Estimated by a model fitted to DFT

{"formula": "Pd3S(001) [Cmcm] grown on CuGaSe2(101) [I-42d]", "xc": "ML-predicted r2SCAN+rVV10", "remark": "this method failed a lab check: work of separation", "W_sep [J/m^2]": 1.35}
{"formula": "RuO2(110) [P42/mnm] grown on Nb5Se4(110) [I4/m]", "xc": "ML-predicted r2SCAN+rVV10", "W_sep [J/m^2]": 1.72}
{"formula": "V8N(100) [P42/mnm] grown on Pt(110) [Fm-3m]", "xc": "ML-predicted r2SCAN+rVV10", "W_sep [J/m^2]": 5.87}
{"formula": "TiRu(100) [Pm-3m] grown on Nb3B2(110) [P4/mbm]", "xc": "ML-predicted r2SCAN+rVV10", "W_sep [J/m^2]": 4.86}
{"formula": "P63mc BeO(11-20) on Fm-3m NaI(100)", "xc": "ML-predicted r2SCAN+rVV10", "W_sep [J/m^2]": 0.29}
{"formula": "W(111) [Pm-3n] grown on Rb2Te(111) [Fm-3m]", "xc": "ML-predicted r2SCAN+rVV10", "remark": "this method failed a lab check: work of separation", "W_sep [J/m^2]": 1}
{"formula": "ScAl3(111) [Pm-3m] grown on WC(10-11) [P-6m2]", "xc": "ML-predicted r2SCAN+rVV10", "W_sep [J/m^2]": 3.65}
{"formula": "Y2C3(110) [I-43d] grown on AlAs(110) [F-43m]", "xc": "ML-predicted r2SCAN+rVV10", "remark": "this method failed a lab check: work of separation", "W_sep [J/m^2]": 1.71}
{"formula": "Pa-3 PdAs2(110) on P63/mmc AgAlO2(10-10)", "xc": "ML-predicted r2SCAN+rVV10", "remark": "this method failed a lab check: work of separation", "W_sep [J/m^2]": 0.68}
{"formula": "Fm-3m Cu(100) on P63/mmc AgAlO2(10-10)", "xc": "ML-predicted r2SCAN+rVV10", "remark": "this method failed a lab check: work of separation", "W_sep [J/m^2]": 1.59}
{"formula": "BaAgSb(10-10) [P63/mmc] grown on SiO2(001) [P41212]", "xc": "ML-predicted r2SCAN+rVV10", "W_sep [J/m^2]": 1.51}
{"formula": "Sr2NI(0001) [R-3m] grown on YCuS2(001) [Pnma]", "xc": "ML-predicted r2SCAN+rVV10", "W_sep [J/m^2]": 0.96}
{"formula": "I41/amd Mo2N(100) on Pm-3m YMg(110)", "xc": "ML-predicted r2SCAN+rVV10", "W_sep [J/m^2]": 2.81}
{"formula": "R-3m CuAlO2(01-12) on Cmcm CsCuO(110)", "xc": "ML-predicted r2SCAN+rVV10", "W_sep [J/m^2]": 0.46}
{"formula": "Zr5Te4(100) [I4/m] grown on Ru(10-11) [P63/mmc]", "xc": "ML-predicted r2SCAN+rVV10", "W_sep [J/m^2]": 2.67}
{"formula": "FeNi3(111) [Pm-3m] grown on Bi2Se3(0001) [R-3m]", "xc": "ML-predicted r2SCAN+rVV10", "remark": "this method failed a lab check: work of separation", "W_sep [J/m^2]": 1.22}